Estimates for ideal, clean interfaces

crystal	method	remark	result
Y₃Ge₅ (001) covered by Fe (110)	ML-predicted r2SCAN+rVV10	-	ideal work of separation (W_sep) 2.9 J/m²
LaRh₂ (111) covered by Fe₄N (111)	ML-predicted r2SCAN+rVV10	-	ideal work of separation (W_sep) 3 J/m²
Bi (011̄2) covered by Mo₂GaC (101̄2)	ML-predicted r2SCAN+rVV10	-	ideal work of separation (W_sep) 1.7 J/m²
TiW (100) [bcc (100)] covered by Y₄C₅ (010)	ML-predicted r2SCAN+rVV10	-	ideal work of separation (W_sep) 4 J/m²
C2/m CuAl(11-2) on I4/mmm In(001)	ML-predicted r2SCAN+rVV10	-	ideal work of separation (W_sep) 1.7 J/m²
BaO₂H₂ (001) covered by Na₂S (111)	ML-predicted r2SCAN+rVV10	-	ideal work of separation (W_sep) 0.6 J/m²
Fm-3m Co2FeAl(100) on P6/mmm NbB2(11-20)	ML-predicted r2SCAN+rVV10	-	ideal work of separation (W_sep) 4.6 J/m²
Fm-3m ThSe(100) on P21/c LaVO4(010)	ML-predicted r2SCAN+rVV10	this method failed a lab check: work of separation	ideal work of separation (W_sep) 1 J/m²
CaAgAs (101̄0) covered by V (111)	ML-predicted r2SCAN+rVV10	this method failed a lab check: work of separation	ideal work of separation (W_sep) 3.2 J/m²
hexagonal C (0001) covered by fcc Co (110)	ML-predicted r2SCAN+rVV10	-	ideal work of separation (W_sep) 0.7 J/m²
Ca₃WO₆ (101̄) covered by LaSn₃ (110)	ML-predicted r2SCAN+rVV10	this method failed a lab check: work of separation	ideal work of separation (W_sep) 1.2 J/m²
YTaO₄ (001) covered by CoAl (110)	ML-predicted r2SCAN+rVV10	this method failed a lab check: work of separation	ideal work of separation (W_sep) 1 J/m²
Nb₅N₆ (101̄0) covered by Hf₂Te (100)	ML-predicted r2SCAN+rVV10	-	ideal work of separation (W_sep) 2.5 J/m²
film of Hf (0001) on rock salt-structured BaO (001)	ML-predicted r2SCAN+rVV10	this method failed a lab check: a work of adhesion's change between two substrates	separation work 1.5 J/m²
Pm-3m LaCd(110) on F-43m ZnSe(100)	ML-predicted r2SCAN+rVV10	this method failed a lab check: work of separation	ideal work of separation (W_sep) 1.5 J/m²
film of Ni (111) on Ta-terminated 211 MAX-structured Ta₂AlC (0001)	ML-predicted r2SCAN+rVV10	this method has passed no lab check, and failed one on pairs that react	separation work 5.4 J/m²